Q: What does ML-RPBE give for the (221) surface of BaAuSn4 (Cmcm)?
A: The RPBE ΔE_ads(*H) is 0.29 eV.

Q: What does ML-RPBE give for a triclinic ScHf3N(001) slab (P-1, No. 2)?
A: The energy of adsorption of CO (GGA-RPBE) is -3.31 eV.

Task: estimate the ML model of the study of adsorption in HSE06+D4 (starting from r2SCAN's structures) result for a monoclinic Zr3Sr2O8(101) slab (C2/m, No. 12).
Answer: adsorption energy E_ads of NH3 calculated using HSE06 with the D4 dispersion correction -1.00 eV

Q: What does ML-RPBE give for the (001) surface of MnRh2Pt (I4/mmm)?
A: The RPBE ΔE_ads(*H) is -0.39 eV.

Q: What does ML-RPBE give for a cubic Mn3Bi2NbO11(111) slab (Pn-3, No. 201)?
A: The energy of adsorption of CO (GGA-RPBE) is -0.33 eV.

Q: What does ML-RPBE give for a rhombohedral Al2Zr5C3(0001) slab (R-3m, No. 166)?
A: The RPBE ΔE_ads(*H) is -1.31 eV.

Q: What does ML-RPBE give for a tetragonal Ga2TiZr(102) slab (P4/mmm, No. 123)?
A: The energy of adsorption of OH (GGA-RPBE) is -1.56 eV.

Q: What does an ML model of the study of adsorption in HSE06 (starting from r2SCAN's structures) give for an orthorhombic CoV2Si2(112) slab (Immm, No. 71)?
A: The ΔE_H* (HSE06) is -0.89 eV.

Q: What does an ML model of the study of adsorption in HSE06+D4 (starting from r2SCAN's structures) give for the (0001) surface of V3Ti2Sb3 (P63/mcm)?
A: The E_ads(H) from HSE06+D4 is -1.14 eV.

Task: estimate the ML-BEEF-vdW, on RPBE's structures result for the (021) surface of La7Nb16N32 (Cm).
Answer: adsorption energy ΔE_O calculated with the BEEF-vdW functional -1.04 eV

Task: estimate the ML model of the study of adsorption in HSE06+D4 (starting from r2SCAN's structures) result for an orthorhombic Al5RhFe4(110) slab (Pmmm, No. 47).
Answer: E_ads(O) from HSE06+D4 -1.16 eV

Task: estimate the ML-r²SCAN result for a tetragonal HfBeAs2(110) slab (I-42d, No. 122).
Answer: r²SCAN adsorption energy of N -0.24 eV